Estimates from a network trained on simulations for materials that may not exist (not simulated directly)

Ba2 Se5 Te1 (Cmm2, No. 35), Ba vacancy hopping, ion charge: 2, path: the easiest
functional: ML-HSE06 on a learned potential's paths
barrier height for migration: 0.95 eV

LiTiCoSn intermetallic (F-43m, No. 216)
functional: ML-r2SCAN
formation energy from the elements: -0.33 eV/atom

half-Heusler YNiSb, Te_Sb center
functional: ML-r2SCAN with HSE06 band edges
remark: further charges may be stable
E(0/−) - E_VBM: 0.65 eV

Mo(110)/rock salt-structured NaCl(110) interface
functional: ML-r2SCAN+rVV10
remark: this method failed a lab check
work of separation: 0.67 J/m²

In3 K2 Na2 O8 Sc1 (R-3m, No. 166)
functional: ML-r2SCAN
static k value: 11.0

Se3 Te1 Zn4 (R3m, No. 160)
functional: ML-HSEsol
static k value: 9.2

rubidium lithium chromium sulfide (Rb7Li7Cr2S10) (Pmm2, No. 25)
functional: ML-r2SCAN
r2SCAN-BTE orientationally averaged lattice thermal conductivity at 300 K in the isotopically pure limit: 1.00 W/(m K)

YPd3(100) [Pm-3m]/LaSb5O12(10-14) [R-3m] interface
functional: ML-r2SCAN+rVV10 with HSE06 band edges
remark: this method failed a lab check
φBn: 1.11 eV

non-crystalline NbYOx (Nb:Y = 80:20)
functional: ML-r2SCAN+rVV10
remark: a learned potential made the glass
formation energy relative to the pure elements: -3.04 eV/atom

radium lead hafnium oxide (Ra2PbHfO6) (Fm-3m, No. 225), Tl_Pb center
functional: ML-r2SCAN with HSE06 band edges
remark: further charges may be stable
E(0/−) - E_VBM: 0.88 eV

Ca2Ta2O7(110) [Fd-3m]/CuInSe2(110) [I-42d]
functional: ML-r2SCAN+rVV10 with HSE06 band edges
valence band offset of Ca2Ta2O7 with respect to CuInSe2: -1.54 eV

Ti2Ir5Ga (P4/mmm), (001) surface
functional: ML-r2SCAN
electron work function: 4.39 eV